Estimates, from a fitted model

# ML-estimated enthalpy of formation from the elements [eV/at.]; ML-estimated volume per atom [Å^3]
Ca3Ge4 -0.57 24
Si2P2O7 -2.64 14.4
BaSr3 -0.02 57
Ca3P2 (calcium phosphide) -1.28 27
Sr3N2 (strontium nitride) -0.70 23
Ag2SmI5 -0.98 36
FeF5 -1.70 13.3
MgNaO2 -2.21 10.8